| compound | space group | theory | estimated band gap [eV] |
|---|---|---|---|
| Rb₂GeTeSe₂ | C2/m | ML-HSE06 | 2.02 |
| H₃SNO₄F | C2/m | ML-HSE06 | 5.86 |
| Cs4Tl8Po2MoO15 | P21/c | ML-GW (G₀W₀@HSE06) | 2.75 |
| Fr2PdCl5 | P4/mmm | ML-HSE06 | 1.15 |
| AlInTe₃ | C2/m | ML-HSE06 | 1.21 |
| Ag2CdSiSe2Te2 | C2 | ML-HSE06 | 1.34 |
| Fe₃GaSe₅ | Pmn2₁ | ML-HSE06 | 1.69 |
| ScBa₃Sb₃ | R3c | ML-HSE06 | 1.26 |